Predictions of a model fitted to DFT for materials that may not exist (not first-principles results).

Crystal	Symmetry	Method	Result
PbTe₂O₂	#139	ML-DFT (r2SCAN)	mass per unit volume 7.51 g/cm^3
La₃AgO₅	#11	ML-DFT (r2SCAN)	predicted min. direct gap 2.90 eV
AlSb₃As₄	#4	ML-HSEsol	predicted min. direct gap 1.13 eV
U2ScSi2	P4/mbm	ML-DFT (r2SCAN)	magnetic polarization J 0.296 T
SrZnSi₂	#63	ML-DFT (r2SCAN)	figure of merit ρλ along the optimal transport axis 13.1 ×10⁻¹⁶ Ω m²
CaPbFeAlO5	P212121	ML-r2SCAN+U	maximum local magnetic moment 3.85 μ_B
Te₂RhAs₃	#69	ML-DFT (r2SCAN)	ε″ (interband, 0.75 eV) 32.0
Cu(111)/YF₃(111)	-	ML-r2SCAN+rVV10	interfacial distance 2.00 Å